Estimates, from a fitted model

Columns: ML-estimated C44 [GPa]; ML-estimated Young modulus [GPa]; ML-estimated formation enthalpy [eV atom⁻¹]
MgCo₁₀W₂, 123 270 -0.02
K₂Se₀.₆S₀.₄Br₆, 8.4 17 -0.98
KYbO₂, 42.9 130 -3.01
hexagonal F (fluorine) (P6₃/mmc), 1.35 9 -0.22
NdSi₂Cu₂, 87 180 -0.60
cubic NbVSn (Im3̄m), 78 190 -0.21
Pm-3m Ga0.8Co6.32W0.704Rh0.176, 142 230 -0.06
Ca₀.₁₂Mn₂.₄₃Al₁.₈₆₁₂Ga₀.₁₁₈₈Fe₀.₄₇Si₃O₁₂, 96 230 -2.91